# Properties predicted by machine learning for real and hypothetical materials (not first-principles results)

1L WSi2N4 contacted by AuAl2(111) by ML-r²SCAN+rVV10 with HSE06 band edges (remark: this method failed a lab check) → Schottky barrier height for electrons 0.97 eV
monolayer ZrNCl on In(001) by ML-r²SCAN+rVV10 with HSE06 band edges (remark: this method failed a lab check) → Schottky barrier height for electrons 0.18 eV
1L ZrS2 contacted by Sb(01-12) by ML-r²SCAN+rVV10 with HSE06 band edges (remark: this method failed a lab check) → Schottky barrier height for electrons 0.27 eV
1L MoS2 contacted by NiAl(110) by ML-r²SCAN+rVV10 with HSE06 band edges (remark: this method failed a lab check) → Schottky barrier height for electrons 0.61 eV
1L SnS2 contacted by ZrSiSe by ML-r²SCAN+rVV10 with HSE06 band edges (remark: this method failed a lab check) → Schottky barrier height for electrons 0.28 eV
1L TiS3 contacted by Pt3Sn(111) by ML-r²SCAN+rVV10 with HSE06 band edges (remark: this method failed a lab check) → Schottky barrier height for electrons 0.21 eV
1L SnSe contacted by Cu(110) by ML-r²SCAN+rVV10 with HSE06 band edges (remark: this method failed a lab check) → Schottky barrier height for electrons 0.56 eV
1L phosphorene contacted by Hf(0001) by ML-r²SCAN+rVV10 with HSE06 band edges (remark: this method failed a lab check) → Schottky barrier height for electrons 0.79 eV
1L HfS2 contacted by Cu3Au(111) by ML-r²SCAN+rVV10 with HSE06 band edges (remark: this method failed a lab check) → Schottky barrier height for electrons 0.27 eV
1L Bi2Te3 contacted by ZrN(100) by ML-r²SCAN+rVV10 with HSE06 band edges (remark: this method failed a lab check) → Schottky barrier height for electrons -0.89 eV
1L α-In2Se3 (tetrahedral In down) contacted by Hf(0001) by ML-r²SCAN+rVV10 with HSE06 band edges (remark: this method failed a lab check) → Schottky barrier height for electrons 0.55 eV
1L arsenene contacted by Ru(11-20) by ML-r²SCAN+rVV10 with HSE06 band edges (remark: this method failed a lab check) → Schottky barrier height for electrons 1.05 eV
monolayer BiOBr on Ta(110) by ML-r²SCAN+rVV10 with HSE06 band edges (remark: this method failed a lab check) → Schottky barrier height for electrons -0.63 eV
1L GeS contacted by TiSe2 by ML-r²SCAN+rVV10 with HSE06 band edges (remark: this method failed a lab check) → Schottky barrier height for electrons 2.06 eV
1L MoSSe (S side down) contacted by Tl(10-10) by ML-r²SCAN+rVV10 with HSE06 band edges (remark: this method failed a lab check) → Schottky barrier height for electrons 0.18 eV
1L ZrS2 contacted by Cu(110) by ML-r²SCAN+rVV10 with HSE06 band edges (remark: this method failed a lab check) → Schottky barrier height for electrons 0.35 eV
1L MoSi2N4 contacted by TaN(100) by ML-r²SCAN+rVV10 with HSE06 band edges (remark: this method failed a lab check) → Schottky barrier height for electrons -0.15 eV
1L GaSe contacted by TiSe2 by ML-r²SCAN+rVV10 with HSE06 band edges (remark: this method failed a lab check) → Schottky barrier height for electrons 2.05 eV
1L WSi2N4 contacted by PdBi2 by ML-r²SCAN+rVV10 with HSE06 band edges (remark: this method failed a lab check) → Schottky barrier height for electrons 0.69 eV
1L BiOBr contacted by Ni(111) by ML-r²SCAN+rVV10 with HSE06 band edges (remark: this method failed a lab check) → Schottky barrier height for electrons -0.49 eV
monolayer GaSe on Cu3Au(111) by ML-r²SCAN+rVV10 with HSE06 band edges (remark: this method failed a lab check) → Schottky barrier height for electrons 0.77 eV
1L h-BN contacted by Y(10-10) by ML-r²SCAN+rVV10 with HSE06 band edges (remark: this method failed a lab check) → Schottky barrier height for electrons 1.41 eV
1L Bi2Se3 contacted by Co(10-10) by ML-r²SCAN+rVV10 with HSE06 band edges (remark: this method failed a lab check) → Schottky barrier height for electrons -0.58 eV
1L GaS contacted by Ru(10-10) by ML-r²SCAN+rVV10 with HSE06 band edges (remark: this method failed a lab check) → Schottky barrier height for electrons 0.90 eV
monolayer WSi2N4 on As(01-12) by ML-r²SCAN+rVV10 with HSE06 band edges (remark: this method failed a lab check) → Schottky barrier height for electrons 1.42 eV
monolayer ZrS2 on PtTe by ML-r²SCAN+rVV10 with HSE06 band edges (remark: this method failed a lab check) → Schottky barrier height for electrons 0.29 eV
1L Bi2Se3 contacted by Zn(0001) by ML-r²SCAN+rVV10 with HSE06 band edges (remark: this method failed a lab check) → Schottky barrier height for electrons -0.78 eV
monolayer MoSe2 on Mo(111) by ML-r²SCAN+rVV10 with HSE06 band edges (remark: this method failed a lab check) → Schottky barrier height for electrons 0.74 eV
1L MoTe2 contacted by Ti2CCl2 by ML-r²SCAN+rVV10 with HSE06 band edges (remark: this method failed a lab check) → Schottky barrier height for electrons 0.96 eV
1L SnS contacted by ZrTe2 by ML-r²SCAN+rVV10 with HSE06 band edges (remark: this method failed a lab check) → Schottky barrier height for electrons 1.76 eV
monolayer WSi2N4 on Rh(111) by ML-r²SCAN+rVV10 with HSE06 band edges (remark: this method failed a lab check) → Schottky barrier height for electrons 1.37 eV
monolayer InSe on PtTe by ML-r²SCAN+rVV10 with HSE06 band edges (remark: this method failed a lab check) → Schottky barrier height for electrons 0.69 eV